Estimated by a model fitted to DFT

Calculations on R-3c InF3(0001) on R-3c TeO3(10-11) with ML-predicted r2SCAN+rVV10 yield an interface separation energy of 0.95 J/m².
With ML-predicted r2SCAN+rVV10, we obtain for bcc Cr(100) on top of cubic Cs2PtCl6(111) (remark: this method failed a lab check: work of separation) an interface separation energy of 1.13 J/m².
With ML-predicted r2SCAN+rVV10, we obtain for Pm-3m Ti3AlN(100) on Fm-3m TaC(100) an interface separation energy of 2.62 J/m².
With ML-predicted r2SCAN+rVV10, we obtain for P6/mmm MgB2(10-11) on I41/amd Mo2N(001) an interface separation energy of 3.09 J/m².
Calculations on LuS(100) grown on Na<sub>2</sub>Se(110) with ML-predicted r2SCAN+rVV10 (remark: this method failed a lab check: work of separation) yield an interface separation energy of 0.47 J/m².
Calculations on SmRh(110) grown on rhombohedral Al<sub>2</sub>O<sub>3</sub>(01-12) with ML-predicted r2SCAN+rVV10 (remark: this method failed a lab check: work of separation) yield an interface separation energy of 1.9 J/m².
Calculations on Ni<sub>2</sub>Ge(101) grown on YCu<sub>5</sub>(0001) with ML-predicted r2SCAN+rVV10 yield an interface separation energy of 3.16 J/m².
Calculations on AlGaN<sub>2</sub>(100) [wurtzite (11-20)] grown on BaBr<sub>2</sub>(001) with ML-predicted r2SCAN+rVV10 yield an interface separation energy of 0.5 J/m².
Calculations on Cu<sub>3</sub>Sn(001) grown on Ge<sub>4</sub>As<sub>2</sub>Te<sub>7</sub>(0001) with ML-predicted r2SCAN+rVV10 (remark: this method failed a lab check: work of separation) yield an interface separation energy of 0.5 J/m².
Calculations on Cmce FeSi2(010) on Fm-3m KH(100) with ML-predicted r2SCAN+rVV10 yield an interface separation energy of 0.96 J/m².
With ML-predicted r2SCAN+rVV10, we obtain for monoclinic Al<sub>2</sub>O<sub>3</sub>(100) grown on PtP<sub>2</sub>(100) an interface separation energy of 0.4 J/m².
Calculations on Au(111)/Ta<sub>2</sub>O<sub>5</sub>(110) with ML-predicted r2SCAN+rVV10 (remark: this method failed a lab check: a work of adhesion's change between two substrates) yield a work of interfacial separation per unit area of 0.73 J/m².
Calculations on Pnma Ru2Si(010) on P42/mnm GeO2(110) with ML-predicted r2SCAN+rVV10 (remark: this method failed a lab check: work of separation) yield an interface separation energy of 1.43 J/m².
Calculations on I4/mmm SrGa4(103) on R-3m CdCN2(01-12) with ML-predicted r2SCAN+rVV10 (remark: this method failed a lab check: work of separation) yield an interface separation energy of 0.69 J/m².
Calculations on I4/mmm NbGa3(112) on C2/c BiVO4(010) with ML-predicted r2SCAN+rVV10 (remark: this method failed a lab check: work of separation) yield an interface separation energy of 1.38 J/m².
With ML-predicted r2SCAN+rVV10, we obtain for HfC(100) grown on AgGaTe<sub>2</sub>(110) (remark: this method failed a lab check: work of separation) an interface separation energy of 0.72 J/m².
With ML-predicted r2SCAN+rVV10, we obtain for ZrGeTe<sub>4</sub>(010) grown on InGaSb<sub>2</sub>(100) [zincblende (110)] an interface separation energy of 0.23 J/m².
With ML-predicted r2SCAN+rVV10, we obtain for IrGe(001) grown on TbMg(100) an interface separation energy of 3.6 J/m².
With ML-predicted r2SCAN+rVV10, we obtain for Co<sub>2</sub>Al<sub>9</sub>(101) grown on PtCoO<sub>2</sub>(01-12) an interface separation energy of 2.86 J/m².
With ML-predicted r2SCAN+rVV10, we obtain for Ti<sub>3</sub>AlC(100) grown on LaMg<sub>2</sub>(100) an interface separation energy of 1.99 J/m².
Calculations on Fm-3m Pt(111) on Pnma NiGe(011) with ML-predicted r2SCAN+rVV10 yield an interface separation energy of 3.48 J/m².
Calculations on Ti<sub>2</sub>GaN(0001) grown on LaMg<sub>3</sub>(111) with ML-predicted r2SCAN+rVV10 yield an interface separation energy of 2.83 J/m².
Calculations on Ti<sub>2</sub>AlC(0001) grown on TaO<sub>2</sub>(101) with ML-predicted r2SCAN+rVV10 yield an interface separation energy of 3.29 J/m².
Calculations on BaNbO<sub>3</sub>(110) grown on tetragonal PbTiO<sub>3</sub>(100) with ML-predicted r2SCAN+rVV10 (remark: this method failed a lab check: work of separation) yield an interface separation energy of 2.15 J/m².